Machine-learning estimates, not calculations

Calculations on F on O's site next to interstitial Li in monoclinic HfO2 in P21/c with surrogate HSE (remark: shallow levels aren't counted) yield a charge-state transition level (2+/0) referenced to the VBM of 5.02 eV.